ML estimates (not simulated directly).

When ZnNiGe2O6 in #15 is calculated with ML-r2SCAN+U, the estimated band gap is 2.55 eV.
We ran ML-r2SCAN+rVV10 on As10Se3 in #166 and found that its estimated band gap is 0.00 eV.
When ZrTe2O6 in #65 is calculated with ML-r²SCAN, the estimated band gap is 2.95 eV.
When PdHfF6 in P-31c is calculated with ML-r²SCAN, the estimated band gap is 2.56 eV.
When Sr6Ga3Ge6Pd2Pt in #38 is calculated with ML-r²SCAN, the estimated band gap is 0.00 eV.
When FeRh7Bi16 in #1 is calculated with ML-r2SCAN+rVV10, the estimated band gap is 0.00 eV.
When Mn3Ta2O8 in #88 is calculated with ML-r2SCAN+U+rVV10, the estimated band gap is 2.91 eV.
When Ag2HgPt2O6 in #12 is calculated with ML-r²SCAN, the estimated band gap is 0.92 eV.